# Approximate values from a learned model for possibly hypothetical materials (not first-principles results)

Sr2CuGeSbTe7 (R-3), Te vacancy by ML-r2SCAN+rVV10 with HSE06 band edges (remark: further charges may be stable) -> (+/0) CTL above the VBM 0.4 eV
ThPN3 (Cmcm), N on P's site by ML-r2SCAN with HSE06 band edges (remark: further charges may be stable) -> (+/0) CTL above the VBM 1.3 eV
ZnIr2S5 (Pbcn), v_S by ML-HSE06 (remark: further charges may be stable) -> (+/0) CTL above the VBM 0.5 eV
CdIn2Hg2B4S12 (P1), In_S by ML-r2SCAN with HSE06 band edges (remark: further charges may be stable) -> (+/0) CTL above the VBM 2.0 eV
RhSbAs (P21/c), interstitial H by ML-r2SCAN with HSE06 band edges (remark: further charges may be stable) -> (+/0) CTL above the VBM 0.5 eV
Sr2MgAsSb (Cmc2_1), Li_Sr by ML-DD-RSH-CAM (remark: further charges may be stable) -> (+/0) CTL above the VBM 0.0 eV
RbKS (Pnma), Ba_Rb by ML-HSE06 (remark: further charges may be stable) -> (+/0) CTL above the VBM 3.4 eV
InAlSe3 (Cc), v_Se by ML-r2SCAN with HSE06 band edges (remark: further charges may be stable) -> (+/0) CTL above the VBM 0.4 eV